# Machine-learning estimates for possibly hypothetical materials (not simulated directly)

We ran ML-DFT-r2SCAN on Ca3Sr2P4(10-1) surface in C2/m, No. 12 and found that its surface formation energy is 0.67 J/m^2. We ran ML-DFT-r2SCAN on Sc2Zr2GeSi2S in Pmmn, No. 59 and found that its ΔEf is -1.20 eV atom⁻¹. When Tm2MoAl3 in R-3m, No. 166 is calculated with ML-DFT-r2SCAN, the shear modulus is 69 GPa. When (Sc0.63La0.37)2O3 glass is calculated with ML-DFT-r2SCAN (remark: a learned potential made the glass), the total dielectric constant (electronic + ionic) is 23.0. We ran ML-DFT-r2SCAN on the (110) surface of HfTiMnCo in F-43m and found that its WF is 4.34 eV. When AlAgSn(11-20) surface in R32, No. 155 is calculated with ML-DFT-r2SCAN, the surface formation energy is 0.60 J/m^2. When the (011) surface of Mg3MnIn2O8 in Imma is calculated with ML-r2SCAN+U, the surface formation energy is 1.60 J/m^2. We ran ML-r2SCAN+rVV10 on La4Ru2Cl(10-14) surface in R-3m, No. 166 and found that its WF is 2.66 eV. We ran ML-r2SCAN+rVV10 with HSE06 band edges on Pm-3m Ti3InN(111) on top of P2_1/c LaTaO4(001) (remark: this method failed a lab check) and found that its n-type barrier height is 0.89 eV. When Sr3P2S8 in C222_1, No. 20 is calculated with an ML model of an optimally tuned hybrid with spin-orbit coupling, the predicted E_gap is 3.94 eV. We ran ML-DFT-HSE06 on an In substitutional on Cd in CdSe in P6_3mc, No. 186 (remark: further charges may be stable) and found that its (0/+) defect level above the top of the valence band is 1.58 eV. We ran ML-r2SCAN+U on MnReSbO7 in P-3 and found that its predicted E_gap is 2.37 eV.